Formula	Theory	Remark	Energy of formation from the elements [eV per atom]
a-Si18.1Al14.8B9.3O28.9N28.9	ML-r2SCAN+rVV10	a learned potential made the glass	-1.96
amorphous aluminum-germanium (27 at.% Al and 73 at.% Ge)	ML-r2SCAN	a learned potential made the glass	0.06
amorphous B61Ca17Si14Al8 oxide	ML-r2SCAN+rVV10	a learned potential made the glass	-2.81
amorphous Zn85Al9Ga6 oxide	ML-r2SCAN+rVV10	a learned potential made the glass	-1.75
a-C:H (34 at.% H, 2.417 g/cc)	ML-r2SCAN+rVV10	a learned potential made the glass	0.30
a-Ge-Sn-Zn-O (cation ratio Ge:Sn:Zn = 41:33:26)	ML-r2SCAN+rVV10	a learned potential made the glass	-1.69
a-Ti-Nb-Mg-O (cation ratio Ti:Nb:Mg = 66:23:11)	ML-r2SCAN+rVV10	a learned potential made the glass	-3.17
amorphous La55Cu38Si7 oxide	ML-r2SCAN+rVV10	a learned potential made the glass	-2.93
a-(Si0.67Ge0.33)O2	ML-r2SCAN+rVV10	a learned potential made the glass	-2.55
a-Si0.368C0.632:H (32 at.% H, 1.553 g/cc)	ML-r2SCAN+rVV10	a learned potential made the glass	0.15
amorphous germanium-antimony-tellurium-selenium (11 at.% Ge, 66 at.% Sb, 10 at.% Te and 13 at.% Se)	ML-r2SCAN+rVV10	a learned potential made the glass	0.06
a-Hf32.6Mg8.7O28.2N30.5	ML-r2SCAN+rVV10	a learned potential made the glass	-2.54